crystal; functional; predicted lowest direct energy gap with spin–orbit effects [eV]
weberite-type calcium pyroantimonate; ML-GW (G0W0 from r2SCAN); 4.88